Estimates for ideal, clean interfaces

| formula | theory | remark | work of separation [J/m²] |
|---|---|---|---|
| cubic TiRu(111) on cubic FeNi3(111) | ML-predicted r²SCAN+rVV10 | - | 4.31 |
| Ir(111)/Y-terminated aluminium diboride-type YB2(0001) | ML-predicted r²SCAN+rVV10 | this method has passed no lab check, and failed one on pairs that react | 4.4 |
| monoclinic Nb2O5(001) on tetragonal GdVO4(100) | ML-predicted r²SCAN+rVV10 | - | 1.33 |
| cubic V3Sb(110) on cubic LaPd3(100) | ML-predicted r²SCAN+rVV10 | - | 4.56 |
| monoclinic TaSb2(001) on hexagonal Cd(0001) | ML-predicted r²SCAN+rVV10 | - | 1.72 |
| tetragonal Nb4O5(100) on cubic TbMg(111) | ML-predicted r²SCAN+rVV10 | - | 3.12 |
| cubic TiRe(110) on rhombohedral KErS2(0001) | ML-predicted r²SCAN+rVV10 | this method failed a lab check: work of separation | 0.41 |
| tetragonal ZnF2(100) on cubic OsSi(100) | ML-predicted r²SCAN+rVV10 | - | 0.97 |
| cubic CoSi(111) on cubic Ti3InN(111) | ML-predicted r²SCAN+rVV10 | - | 4.52 |
| cubic CsPbCl3(100) on cubic ZnCr2O4(100) | ML-predicted r²SCAN+rVV10 | - | 1.23 |
| cubic Ag(100) on trigonal Ti2O(10-10) | ML-predicted r²SCAN+rVV10 | - | 3.12 |
| Pm-3n Nb3Au(111) on Fm-3m CaF2(111) | ML-predicted r²SCAN+rVV10 | this method failed a lab check: work of separation | 1.02 |
| tetragonal MoO2(001) on orthorhombic LaBO3(101) | ML-predicted r²SCAN+rVV10 | this method failed a lab check: work of separation | 1.53 |
| orthorhombic PdGe(111) on hexagonal TaB2(0001) | ML-predicted r²SCAN+rVV10 | - | 3.91 |
| cubic TiRe(100) on tetragonal RbN3(001) | ML-predicted r²SCAN+rVV10 | this method failed a lab check: work of separation | 1.75 |
| Im-3m Mo(111) on Cmcm BaZnOS(001) | ML-predicted r²SCAN+rVV10 | this method failed a lab check: work of separation | 1.23 |
| cubic Cu(111) on rhombohedral NiS(11-20) | ML-predicted r²SCAN+rVV10 | - | 2.14 |
| tetragonal AgInTe2(110) on cubic K3AuO(110) | ML-predicted r²SCAN+rVV10 | - | 0.6 |
| rhombohedral AlF3(01-12) on cubic Ca3PN(110) | ML-predicted r²SCAN+rVV10 | - | 0.66 |
| Ir(111)/wolframite-type InTaO4(−111) | ML-predicted r²SCAN+rVV10 | this method failed a lab check: a work of adhesion's change between two substrates | 1.34 |
| orthorhombic Pd3Te2(110) on tetragonal TaAs(103) | ML-predicted r²SCAN+rVV10 | - | 1.65 |
| hexagonal NbSe2(0001) on orthorhombic Pb3O4(110) | ML-predicted r²SCAN+rVV10 | this method failed a lab check: work of separation | 0.36 |
| orthorhombic Mo2C(111) on rhombohedral LiPb(10-11) | ML-predicted r²SCAN+rVV10 | - | 2.44 |
| Pd(111) on MgWO4(−111) (wolframite structure) | ML-predicted r²SCAN+rVV10 | this method failed a lab check: a work of adhesion's change between two substrates | 0.96 |